# Values estimated by a neural network for possibly hypothetical materials (not simulated directly)

formula & space group & theory & phonon free energy F$_{ph}$(200 K) [meV atom⁻¹] \\
\hline
TiAlSbO$_6$ & P4$_2$nm & ML-r2SCAN+U & 73.7 \\
Ba$_2$La$_2$CoSe$_2$O$_{12}$ & R$\bar{3}$ & ML-r2SCAN+U & 48.7 \\
LaNi$_2$Be$_2$N & Pmm2 & ML-r²SCAN & 47.5 \\
Fe$_2$Si & Pnma & ML-r²SCAN & 33.9 \\